Surrogate-model predictions.

Calculations on the (O_Ca + Ca_O) defect complex in monoclinic Ca(O₂)₂ (space group P2/m) (charge: 0) with ML-r2SCAN yield an energy to exchange two nearby atoms of 3.06 eV. Calculations on Mg and Se on each other's sites in Mg7Se4S3 (space group Pm-3m) (charge: 0) with ML-r2SCAN+rVV10 yield an energy to exchange two nearby atoms of 7.19 eV. Calculations on the (Ir_Y + Y_Ir) defect complex in cubic YIr₃ (space group Pm3̄m) (charge: 0) with ML-r2SCAN yield an energy to exchange two nearby atoms of 2.53 eV. Calculations on the (Pt_Si + Si_Pt) defect complex in cubic PtSi₂ (space group Fm3̄m) (charge: 0) with ML-r2SCAN yield an energy to exchange two nearby atoms of 1.53 eV. With ML-r2SCAN+U, we obtain for the (Co_Cu + Cu_Co) defect complex in cubic ZnCu₃Co₄O₁₂ (space group Im3̄) (charge: 0) an energy to exchange two nearby atoms of 0.35 eV. Calculations on the (Ga_Si + Si_Ga) defect complex in trigonal Mn₂Ga₂Si (space group P3̄m1) (charge: 0) with ML-r2SCAN yield an energy to exchange two nearby atoms of 0.13 eV. Calculations on the (Ti_Si + Si_Ti) defect complex in cubic KTiSi₄Ge₄W₃N₁₆ (space group Fm3̄m) (charge: 0) with ML-r2SCAN yield an energy to exchange two nearby atoms of 0.45 eV. Calculations on Co and C on each other's sites in Ca2CoC4 (space group Ibam) (charge: 0) with ML-r2SCAN yield an energy to exchange two nearby atoms of 3.01 eV.